Estimates from a network trained on simulations for materials that may not exist

We ran ML-r2SCAN on La4Pt3Au (Pmm2) and found that its phonon-limited resistivity at 300 K is 25 μΩ cm.

We ran ML-HSE06 with spin–orbit coupling on a Cd0.125Zn0.875O/GaN heterostructure, strained to AlN (0001) (remark: this method failed a lab check) and found that its electron barrier from the first layer into the second is 0.7 eV.

We ran ML-r2SCAN+rVV10 on Ti5Si3 (10−10) (Mn5Si3 structure) with an Au (111) overlayer (remark: this method failed a lab check) and found that its work of separation is 3.2 J/m².

We ran ML-r2SCAN on BaMgGeAs2 (P4_2mc) (temperature: 300) and found that its mean lattice thermal conductivity with one isotope of each element at 300 K by the Boltzmann equation in r2SCAN is 1.8 W/(m K).